Rough figures, taken from calculations and perturbed at random

{"formula": "Ge", "sg": "Fd-3m", "case": "mobile interstitial C in charge state 0, diamond-cubic, unpaired electrons: 2", "xc": "approximate r2SCAN", "migration barrier (in all three dimensions) [eV]": 0.19}
{"formula": "litharge-type SnO", "case": "substitutional S on the O sublattice diffusing with a O vacancy [0]", "xc": "approximate HSE06", "remark": "The lowest form's or the saddle's largest moves, in the smaller cell and then in HSE06, add up to over 0.8 Å, so HSE06's value is less sure", "migration barrier (within the (0 0 1) plane) [eV]": 1.66}
{"formula": "GeO2", "case": "S_O–V_O pair [0], α-quartz", "xc": "approximate HSE06", "remark": "The program warned of excitonic_instability at the lowest form or on the highest hop, so an electronic state may not be the lowest; At the highest saddle the closed shell isn't the lowest electronic state", "migration barrier (along [0 0 1]) [eV]": 3.54}
{"formula": "4H-SiC", "case": "+1 state of the interstitial Mn atom", "xc": "approximate r2SCAN", "remark": "The lowest form's or the saddle's largest moves, in the smaller cell and then in HSE06, add up to over 0.8 Å, so HSE06's value is less sure; At the highest saddle the closed shell isn't the lowest electronic state; If the spin changes on the way, to 2 unpaired electrons, the barrier in r2SCAN in the smaller cell could be as low as 3.01 eV; If the spin changes on the way, to 4 unpaired electrons, the barrier in r2SCAN could be as low as 2.41 eV; If the spin changes on the way, to 4 unpaired electrons, the barrier in HSE06 could be as low as 2.28 eV", "energy barrier for diffusion (excluding formation) (within the (0 0 1) plane) [eV]": 2.98}
{"formula": "ZnTe", "case": "+1 state of mobile interstitial Zr, zinc-blende, unpaired electrons: 3", "xc": "approximate HSE06", "remark": "The search reached its limit of time before it had tried every likely hop, so a lower path is likelier than usual; If the spin changes on the way, to 1 unpaired electrons, the barrier in r2SCAN could be as low as 1.38 eV", "long-range migration barrier (in all three dimensions) [eV]": 1.74}
{"formula": "Ga2O3", "case": "Fe(i), q = +2, β-phase, unpaired electrons: 4", "xc": "approximate HSE06", "migration barrier (along [0 1 0]) [eV]": 0.58}
{"formula": "GaAs", "case": "Zr_int^+1, zinc-blende, unpaired electrons: 3", "xc": "approximate r2SCAN", "remark": "If the spin changes on the way, to 1 unpaired electrons, the barrier in r2SCAN could be as low as 1.26 eV", "kinetic barrier to long-range diffusion (in all three dimensions) [eV]": 2.22}
{"formula": "AlAs", "sg": "F-43m", "case": "interstitial O diffusion, zinc-blende, charge -2", "xc": "approximate r2SCAN", "energy barrier for diffusion (excluding formation) (in all three dimensions) [eV]": 2.32}
{"formula": "ZnS", "sg": "F-43m", "case": "Co_int with charge +2, zinc-blende, unpaired electrons: 3", "xc": "approximate r2SCAN", "rate-limiting migration barrier (in all three dimensions) [eV]": 1.11}
{"formula": "cubic BN", "case": "Zn_int with charge +2", "xc": "approximate r2SCAN", "rate-limiting migration barrier (in all three dimensions) [eV]": 1.61}
{"formula": "fcc Pt", "case": "Ru_Pt + V_Pt complex", "xc": "approximate r2SCAN", "remark": "The final single points moved r2SCAN's barrier by -0.27 eV, so it depends on the k-points, or on which electronic state a run finds", "long-range migration barrier (in all three dimensions) [eV]": 2.14}
{"formula": "HfO2", "sg": "Pca21", "case": "vanadium migration by the interstitial mechanism, polar orthorhombic, charge +5", "xc": "approximate hybrid DFT (HSE06)", "E_mig along [0 0 1] [eV]": 2.61}